junction between InAs0.875Sb0.125 and zinc telluride, (001) orientation, at the in-plane lattice constant of InP; ML-HSE06+SOC (remark: this method failed a lab check); electron barrier from InAs0.875Sb0.125 into ZnTe: 1.54 eV
In0.1875Al0.25Ga0.5625As/Zn0.5625Cd0.4375S0.6875Se0.3125 on GaAs(001); ML-HSE06+SOC (remark: this method failed a lab check); electron barrier from In0.1875Al0.25Ga0.5625As into Zn0.5625Cd0.4375S0.6875Se0.3125: -0.33 eV
junction between In0.8125Al0.1875Sb and In0.0625Al0.9375Sb, (001) orientation, at the in-plane lattice constant of In0.1875Al0.8125Sb; ML-HSE06+SOC (remark: this method failed a lab check); electron barrier from In0.8125Al0.1875Sb into In0.0625Al0.9375Sb: 0.49 eV
Zn0.4375Mg0.5625S0.5625Te0.4375/InP on GaAs(110); ML-HSE06+SOC (remark: this method failed a lab check); electron barrier from Zn0.4375Mg0.5625S0.5625Te0.4375 into InP: -0.56 eV
junction between Zn0.6875Mg0.3125S0.125Te0.875 and gallium antimonide, (110) orientation, at the in-plane lattice constant of InP; ML-HSE06+SOC (remark: this method failed a lab check); electron barrier from Zn0.6875Mg0.3125S0.125Te0.875 into GaSb: -0.42 eV
junction between Ga0.3125Al0.6875As0.375Sb0.625 and In0.1875Al0.8125As0.6875Sb0.3125, (001) orientation, at the in-plane lattice constant of AlAs0.125Sb0.875; ML-HSE06+SOC (remark: this method failed a lab check); electron barrier from Ga0.3125Al0.6875As0.375Sb0.625 into In0.1875Al0.8125As0.6875Sb0.3125: -0.12 eV
In0.1875Al0.8125N/Al0.4375Ga0.5625N on GaN(0001); ML-HSE06+SOC (remark: this method failed a lab check); electron barrier from In0.1875Al0.8125N into Al0.4375Ga0.5625N: 0.19 eV
junction between indium arsenide and MgSe0.75Te0.25, (110) orientation, at the in-plane lattice constant of InAs; ML-HSE06+SOC (remark: this method failed a lab check); electron barrier from InAs into MgSe0.75Te0.25: 1.34 eV
Si0.0625Ge0.90625Sn0.03125/Al0.6875Ga0.3125P0.125Sb0.875 on CdSe(001); ML-HSE06+SOC (remark: this method failed a lab check); electron barrier from Si0.0625Ge0.90625Sn0.03125 into Al0.6875Ga0.3125P0.125Sb0.875: 0.98 eV
junction between In0.6875Al0.3125P and GaAs0.625P0.375, (001) orientation, at the in-plane lattice constant of GaAs0.0625P0.9375; ML-HSE06+SOC (remark: this method failed a lab check); electron barrier from In0.6875Al0.3125P into GaAs0.625P0.375: 0.32 eV
junction between In0.25Ga0.75As0.3125P0.6875 and Zn0.8125Mg0.1875Se, (001) orientation, at the in-plane lattice constant of Si; ML-HSE06+SOC (remark: this method failed a lab check); electron barrier from In0.25Ga0.75As0.3125P0.6875 into Zn0.8125Mg0.1875Se: -0.05 eV
junction between CdS0.375Se0.625 and Al0.0625Ga0.9375Sb, (001) orientation, at the in-plane lattice constant of InAs; ML-HSE06+SOC (remark: this method failed a lab check); electron barrier from CdS0.375Se0.625 into Al0.0625Ga0.9375Sb: 0.69 eV